Properties predicted by machine learning (not simulated directly):

KAgSe2 [C2/c]; ML-r2SCAN+rVV10 shifted to the HSE06 gap; photon energy at which the direct absorption coefficient reaches 1 μm⁻¹: 1.58 eV
Ba8Fe2Ru2O13 [C2/m]; ML-r2SCAN+U shifted to the HSE06 gap; photon energy at which the direct absorption coefficient reaches 1 μm⁻¹: 2.26 eV
PbI2F2 [Immm]; ML-r2SCAN+rVV10 shifted to the HSE06 gap; photon energy at which the direct absorption coefficient reaches 1 μm⁻¹: 2.12 eV
Hg2FeTaO6 [P21/m]; ML-r2SCAN+U shifted to the HSE06 gap; photon energy at which the direct absorption coefficient reaches 1 μm⁻¹: 2.99 eV